# Estimates from a network trained on simulations for materials that may not exist

## AuCd (P4/nmm)
ML-r²SCAN results
position of the lowest plasmon resonance: 8.8 eV

## ClPBr2 (P3m1)
ML-r2SCAN+rVV10 shifted to the HSE06 gap results
birefringence at a wavelength of 589 nm: 0.245

## I-42d CdSiAs2(101)/Pnma SrNbO3(010) junction, coincidence cell 2
ML-r2SCAN+rVV10 results
shortest nearest-neighbor distance across the interface: 2.46 Å

## ZrGe3SO10 (Pnma)
ML-DD-r2SCANH with spin-orbit coupling results
excess of the smallest direct bandgap over the fundamental bandgap at the DD-r2SCANH level: 0.019 eV

## Fr6O(VO4)Br (F-43m)
ML-r2SCAN + spin-orbit coupling results
SOC-induced conduction-band spin splitting: 0.0 meV

## Co3Al2Ga (P4/mmm)
ML-r²SCAN results
DOS at E_F: 0.255 per eV per atom

## SnSe (P4/nmm)
ML-r²SCAN results
zero-point vibrational energy (ZPVE): 18.1 meV atom⁻¹

## P-4m2 AlInAs2(112) [zincblende (110)]/Pnma Ca3AsN(100) heterointerface
ML-r2SCAN+rVV10 with HSE06 band edges results
conduction-band offset (AlInAs2 minus Ca3AsN): -0.84 eV

## Y5Rh2In4 (Pbam)
ML-r²SCAN results
atomization energy per atom with SOC: 4.42 eV atom⁻¹

## La6As2PSe3 (C2/m)
ML-r2SCAN+rVV10 results
DOS at E_F: 0.383 per eV per atom

## Lu6Au5 (Immm)
ML-r²SCAN results
optical dielectric constant (imaginary part, 633 nm): 8.9

## Mg2Mn2Sb2O9 (P-3c1), neutral O vacancy
ML-r²SCAN results
change in total cell magnetization due to one vacancy: 0.001 Bohr magnetons